Estimates for ideal, clean interfaces

At the estimated r2SCAN+rVV10 level, I4/mmm Sr₄P₂O (101) deposited on P3₁21 AlPO₄ (0001) shows an ideal work of separation of 2.16 J m-2. According to estimated r2SCAN+rVV10, Pmmn Ag₃Sn (001) deposited on Fm3̄m InTe (100) has an ideal work of separation of 0.86 J m-2. According to estimated r2SCAN+rVV10, Pm-3m MgAu(110) on I-42m V3S(100) has an ideal work of separation of 2.33 J m-2. At the estimated r2SCAN+rVV10 level, R3̄m LiPb (101̄1) deposited on Fm3̄m ScB₁₂ (110) shows an ideal work of separation of 2.34 J m-2. At the estimated r2SCAN+rVV10 level, I4/mcm CuAl₂ (110) deposited on F4̄3m CdS (111)A (remark: this method failed a lab check: work of separation) shows an ideal work of separation of 1.12 J m-2. According to estimated r2SCAN+rVV10, C2/m Ni₃Sn₄ (201̄) deposited on Immm V₃B₄ (112) has an ideal work of separation of 2.94 J m-2. At the estimated r2SCAN+rVV10 level, Fm-3m YB12(100) on Pcca BiGaO3(001) (remark: this method failed a lab check: work of separation) shows an ideal work of separation of 1.75 J m-2. According to estimated r2SCAN+rVV10, Pm3̄m LaSn₃ (100) deposited on P6₃/mmc TiSe (101̄0) has an ideal work of separation of 1.07 J m-2. At the estimated r2SCAN+rVV10 level, Pm3̄m VTc (110) deposited on Pnnm CrB₄ (101) shows an ideal work of separation of 4.57 J m-2. According to estimated r2SCAN+rVV10, Fm-3m Cu(110) on P42/mmc PtS(100) (remark: this method failed a lab check: work of separation) has an ideal work of separation of 2.58 J m-2. According to estimated r2SCAN+rVV10, I4/mcm Nb₅Si₃ (101) deposited on I4/mcm CuAl₂ (211) has an ideal work of separation of 3.34 J m-2. At the estimated r2SCAN+rVV10 level, P2₁/m PbTi₃O₇ (001) deposited on R3̄m RbLaS₂ (0001) shows an ideal work of separation of 0.38 J m-2. At the estimated r2SCAN+rVV10 level, Fm3̄m Ni (111) deposited on R3̄m Ti₈C₅ (011̄2) shows an ideal work of separation of 3.87 J m-2. According to estimated r2SCAN+rVV10, Pm-3m RuAl(100) on Cmcm ScGe(001) has an ideal work of separation of 4.7 J m-2. At the estimated r2SCAN+rVV10 level, I4/mmm Mn₂Au (103) deposited on Fm3̄m KH (100) (remark: this method failed a lab check: work of separation) shows an ideal work of separation of 0.73 J m-2. According to estimated r2SCAN+rVV10, Fd3̄m HfW₂ (100) deposited on P4/mmm PdHg (111) has an ideal work of separation of 4.13 J m-2.